ML estimates for materials that may not exist (not simulated directly):

When HfSiS/single-layer WSSe (S side down) is calculated with ML-r2SCAN+rVV10, the work per unit area to rigidly separate the interface is 0.29 J/m^2.
When AlPb on amorphous ZrO2 with 4.5 O/nm² between them is calculated with ML-DFT (r2SCAN) (remark: a learned potential made the glass), the unrelaxed W<sub>ad</sub> is 3.03 J/m^2.